Estimated by a model fitted to DFT

| Compound | Theory | Remark | Work of separation [J/m2] |
|---|---|---|---|
| cubic LaNi2(111)/orthorhombic CsO(010) interface | estimated r²SCAN+rVV10 | this method failed a lab check: work of separation | 0.88 |
| tetragonal FeGa3(111)/rhombohedral RbLaS2(0001) interface | estimated r²SCAN+rVV10 | - | 0.35 |
| rhombohedral KYS2(0001)/cubic InP(111)B interface | estimated r²SCAN+rVV10 | - | 0.65 |
| Pa-3 PdSb2(100) on R-3m NaScO2(10-14) | estimated r²SCAN+rVV10 | this method failed a lab check: work of separation | 0.43 |
| I-42d ZnSiAs2(100) on P4/nmm SrTiN2(001) | estimated r²SCAN+rVV10 | - | 0.4 |
| tetragonal V8N(110)/cubic TiC(100) interface | estimated r²SCAN+rVV10 | - | 4.06 |
| hexagonal WC(10-11)/tetragonal Zr2Ni(211) interface | estimated r²SCAN+rVV10 | - | 4.45 |
| cubic FeNi3(111)/rhombohedral Ni3Se2(10-11) interface | estimated r²SCAN+rVV10 | - | 2.41 |